{"formula": "Ba2Au5P5", "sg": "Amm2", "xc": "ML-r2SCAN", "mean sound speed [km/s]": 1.93}
{"formula": "Al2 Ga3 Se6 Sn3 Te2", "sg": "I4", "xc": "ML-r2SCAN+rVV10", "mean sound speed [km/s]": 1.86}
{"formula": "Ca2InSnN", "sg": "P21/m", "xc": "ML-r2SCAN", "mean sound speed [km/s]": 2.91}
{"formula": "Au3 Ba3 Cu4 S2 Sc3 Se11", "sg": "Pm", "xc": "ML-r2SCAN", "mean sound speed [km/s]": 2.05}
{"formula": "Al7 Ba2 Ge1", "sg": "P-4m2", "xc": "ML-r2SCAN", "mean sound speed [km/s]": 3.39}
{"formula": "Bi1 Sb1 Ti2 Zr2", "sg": "I4mm", "xc": "ML-r2SCAN", "mean sound speed [km/s]": 2.62}
{"formula": "Mn1 Pd2 Pt1", "sg": "Fm-3m", "xc": "ML-r2SCAN", "mean sound speed [km/s]": 2.40}
{"formula": "Ba4 Cr3 N8 Sr1 Zr3", "sg": "P4/mmm", "xc": "ML-r2SCAN", "mean sound speed [km/s]": 3.11}
{"formula": "Mn2 Nd1 Si2", "sg": "I4/mmm", "xc": "ML-r2SCAN", "mean sound speed [km/s]": 3.88}
{"formula": "C2 O1 Se3 Sn6", "sg": "C2/m", "xc": "ML-r2SCAN", "mean sound speed [km/s]": 2.36}
{"formula": "Pd1 Pt1 S1 Se3", "sg": "P-1", "xc": "ML-r2SCAN+rVV10", "mean sound speed [km/s]": 1.97}
{"formula": "Ca1 Gd2 P2", "sg": "P-3m1", "xc": "ML-r2SCAN+rVV10", "mean sound speed [km/s]": 2.81}
{"formula": "La1 Nb3 O9", "sg": "P2_1/m", "xc": "ML-r2SCAN", "mean sound speed [km/s]": 3.98}
{"formula": "Ga1 Ni1 Pt6 Sr2", "sg": "R-3m", "xc": "ML-r2SCAN", "mean sound speed [km/s]": 2.12}
{"formula": "Cr1 Mg2 O8 P2", "sg": "P-1", "xc": "ML-r2SCAN+U", "mean sound speed [km/s]": 4.27}
{"formula": "Fe1 Hf1 Sc5", "sg": "P4/mmm", "xc": "ML-r2SCAN", "mean sound speed [km/s]": 2.92}
{"formula": "Cu4 Ge8 Ho7 Lu1", "sg": "Cmmm", "xc": "ML-r2SCAN", "mean sound speed [km/s]": 2.88}
{"formula": "As3 Au1 La9 Te4 Zn1", "sg": "R3m", "xc": "ML-r2SCAN+rVV10", "mean sound speed [km/s]": 2.34}
{"formula": "As6 Ca2 Eu1 Mn6", "sg": "Pmmm", "xc": "ML-r2SCAN", "mean sound speed [km/s]": 2.78}
{"formula": "Ca3Ga3Ba3O14", "sg": "Imma", "xc": "ML-r2SCAN", "mean sound speed [km/s]": 3.47}
{"formula": "Ag3 Ba1 Ca2 Cd5 Sc6", "sg": "P4/mmm", "xc": "ML-r2SCAN", "mean sound speed [km/s]": 2.32}
{"formula": "Al1 Y3 Zn1", "sg": "Cmcm", "xc": "ML-r2SCAN", "mean sound speed [km/s]": 3.11}
{"formula": "Ba3 Pd1 Si4", "sg": "Immm", "xc": "ML-r2SCAN+rVV10", "mean sound speed [km/s]": 2.56}
{"formula": "B4 Ge2 Os3 V2 Y1", "sg": "P-62m", "xc": "ML-r2SCAN", "mean sound speed [km/s]": 3.90}